Estimated by a model fitted to DFT

According to ML-r2SCAN+rVV10, MoB(001) on a Ta2Ni(101) substrate has an interface separation energy of 5.12 J/m². At the ML-r2SCAN+rVV10 level, Cu(111) on a LaPd3(111) substrate shows an interface separation energy of 2.79 J/m².